Estimates, from a fitted model

# ML-estimated Debye temperature θ_D [K]; ML-estimated tensile modulus [GPa]; ML-estimated Vickers hardness [GPa]; ML-estimated formation enthalpy [eV/atom]; ML-estimated melting point T_m [kelvins]
Ti3Si4Pd15: 312, 180, 5.2, -0.69, 1615
Y2CaBaS5 [Immm]: 305, 80, 3.35, -2.40, 1913
F2: 157, 9, 0.52, -0.22, 78.0
Rh4TlLu: 241, 160, 4.24, -0.40, 1761
AlSn2Sm5: 223, 80, 3.38, -0.68, 1621
Co3PtN: 347, 220, 5.2, -0.10, 1459
Co3Tb2Ge5 [P4/mnc]: 366, 160, 5.3, -0.61, 1460
Rh4LaSe12: 285, 120, 4.75, -0.67, 1365
NiEr4P: 227, 90, 4.57, -0.77, 1467
Ga2FeZr6: 297, 140, 6.9, -0.43, 1628
Co2V: 463, 240, 8.9, -0.14, 1523
Sn4Ti4Yb3: 254, 100, 3.45, -0.56, 1647
Li4C5: 505, 56, 3.13, -0.06, 978
NbRh2Sn: 275, 190, 5.6, -0.53, 1873
Sn4Ni4As5: 279, 120, 5.4, -0.27, 1018
YAgCu4: 290, 120, 5.8, -0.22, 1270
AuRh3: 355, 260, 1.35, 0.09, 1761
Ru4Cu3LiO12: 516, 200, 12.3, -1.13, 1418
Ba2PbCl6: 179, 33, 0.57, -2.32, 1035
CoZr6P2: 375, 200, 9.9, -0.92, 2162
CoZrP: 529, 290, 9.3, -1.19, 2137
IrFeCuSe4: 214, 71, 3.02, -0.35, 1071
Ga7MnHo3 [Cmcm]: 307, 130, 4.20, -0.58, 1395
Ba0.92Ni4Sn1.75N10.25: 434, 170, 9.2, 0.08, 1284